# ML estimates for materials that may not exist (not first-principles results)

When Cd on the N site (Cd(N)) in C6Cd2N6Os (P-31m, #162) (under the most favorable growth conditions for the defect) is calculated with ML-r²SCAN with HSE06 band edges (remark: further charges may be stable), the defect formation enthalpy with the Fermi energy at midgap is 3.28 eV.

When an InP channel with an a-Pr2O3 dielectric is calculated with ML-r²SCAN with hybrid band edges (remark: a learned potential made the glass; this method failed a lab check; 4f levels left out), the conduction-band offset ΔEc (Pr2O3 relative to InP) is 2.25 eV.

When C8H10GaLiO10 (P-1, #2) is calculated with ML-r²SCAN+rVV10, the predicted bandgap energy is 4.18 eV.

When a (001) slab of Ga8Mg8Pd2ScZn4 (C2/m, #12) is calculated with ML-DFT (r2SCAN), the surface energy per unit area is 0.86 J/m^2.

When an amorphous SiO2–HfO2 dielectric stack whose Ga–U–O interlayer contains 3.6×10¹⁴ cations per square centimetre (50% Ga and 50% U) is calculated with ML-DFT (r2SCAN) (remark: a learned potential made the glass; this method failed a lab check; the HfO2 is largely crystalline), the ΔVT is -0.028 V.

We ran ML-r²SCAN with HSE06 band edges on the ZrRh3/Si(001) interface, with Bi segregated at the interface (remark: this method failed a lab check) and found that its n-SBH is 0.49 eV.

When the (10-1) surface of PbTc(PO4)2 (C2/m) (from the bulk band edges) is calculated with ML-hybrid DFT (HSE06), the IP is 7.97 eV.

When the (001) surface of Cs4KTiMoO3F9 (Pm) is calculated with ML-DFT (r2SCAN), the surface energy per unit area is 0.20 J/m^2.

We ran ML-DFT (r2SCAN) on Ge2MnRe (Cm, #8) and found that its Drude plasma energy ħΩ_p is 2.22 eV.

We ran ML-DFT (r2SCAN) on Sc4TaN5 (I4/m) and found that its room-temperature resistivity is 20.9 μΩ·cm.

When NiGa(BO3)2 (P-1) is calculated with ML-PBEsol+U (remark: without LO-TO splitting), the top zone-centre optical mode is 1270 cm^-1.

We ran ML-DFT (r2SCAN) on crystalline Cu3Ni on amorphous HfO2 (remark: a learned potential made the glass) and found that its unrelaxed W_sep is 1.09 J/m^2.